To the reader: each result here is what a machine-learned model estimates the named functional would give, not a calculation or measurement. Some random noise has been added.

Our ML-estimated r2SCAN estimate of the segregation energy (dopant energy at the best interface site minus that inside the semiconductor) for the N_i defect at the plane of contact between Ti5Si3 and Ge(110) (remark: an idealized interface) is -3.2 eV.
If you need the relaxed separation energy per unit area for the TiN(001)-on-Fe2P-type Pd2Si(11-21) interface carrying S impurities at 4.7e14 cm⁻² (remark: this method has passed no lab check, and failed one on pairs that react), ML-estimated r2SCAN+rVV10 gives 1.1 J/m2.
This section concerns Tl(0001) on sinoite-type Si2N2O(110) with F impurities at 1.4e15 cm⁻² trapped beneath the film (remark: this method failed its lab check), whose work of separation (relaxed separated slabs minus the joined interface, per unit area, with the impurity on its preferred side) in ML-estimated r2SCAN+rVV10 is about 1.9 J/m2.
For a system consisting of the F_i defect paired with a single B interstitial at nearest-neighbour distance in bixbyite Y2O3, the ML-estimated HSE06 pair binding strength (energy by which the neutral pair lies below its separate neutral constituents) is about 4.4 eV.
Question: For the Ru_i defect in the first coordination shell of the Sb-on-Si substitution in SiGe, what is the binding energy (cost of moving the two defects far apart, all species neutral) in ML-estimated HSE06? Answer: about 0.34 eV.
Estimated segregation energy (best interface site versus semiconductor bulk, negative values favour pile-up) for vanadium at an interstitial site at the interface of ScRh3 on Si(110) (remark: an idealized interface) (ML-estimated r2SCAN): about -3.02 eV.
The ML-estimated r2SCAN+rVV10 value of the impurity-modified work of separation for an overlayer of Mo(110) on Sr-ended SrZrO3(101) (orthorhombic perovskite structure) with 8.9 atoms of S per square nanometre at the buried interface (remark: this method failed a lab check: a work of adhesion's change between two substrates) is 0.8 J/m2.
In the ML-estimated HSE06 description of a single Fe atom replacing Ge paired with interstitial Co at nearest-neighbour distance in Ge (remark: all defects neutral), the pairwise binding energy is 1.7 eV.
The ML-estimated r2SCAN result for the interfacial segregation energy of an interface between amorphous Zr0.8Sc0.2O1.9 and Ge(001) containing an extra Zn atom between lattice sites (remark: an idealized interface; a learned potential made the glass) is -1.9 eV.
In ML-estimated r2SCAN, the interfacial segregation energy associated with S on a host lattice site at the interface of Si(001) with an overlayer of amorphous Al2Mg2O5 (remark: an idealized interface; a learned potential made the glass) is about -1.0 eV.
With exchange and correlation described by ML-estimated HSE06, the pairing energy (isolated neutral defects minus neutral pair, positive if bound) for the 1NN complex of the Au-on-Zn substitution with the C-on-Se substitution in ZnSe (F-43m) is about 0.61 eV.
